Calculated results with some random noise added

[approximate HSE06] silicon, complex of C occupying one Si site and S substituting for Si at nearest-neighbour separation: complex binding energy with E_F at mid-gap = 0.58 eV
[approximate HSE06] wurtzite GaN, Ga vacancy directly beside Sc occupying one Ga site (remark: Sc_Ga–v_Ga can rearrange into a lower defect): position of the +1/0 level above the VBM = 0.21 eV
[approximate HSE06] zinc-blende GaAs, Si substituting for Ga next to C substituting for As: binding energy (Fermi level at mid-gap) = 0.38 eV
[approximate HSE06] monoclinic ZrO2 (P21/c), Hf in place of one Zr atom beside Al in place of one Zr atom (remark: the host may rearrange around Al_Zr–Hf_Zr(+1)): transition level above valence band (+1/0) = 0.78 eV
[approximate r2SCAN] TiSi2, N interstitial, C54: migration barrier (along [0 1 1]) = 0.88 eV
[approximate r2SCAN] rutile TiO2, Si on interstitial sites in the +4 charge state: diffusion barrier (along [0 0 1]) = 0.18 eV
[approximate HSE06] bixbyite In2O3, Al on In's site next to Ga on In's site: ε(+1/0) above the valence band maximum = 0.83 eV
[approximate HSE06] α-quartz SiO2 (P3221), 1NN complex of an empty Si lattice site with Zr at a site normally held by Si (remark: a lower state of Zr_Si–v_Si(+1) may be missing; Zr_Si–v_Si can rearrange into a lower defect): pair binding energy at total charge +1 = 3.65 eV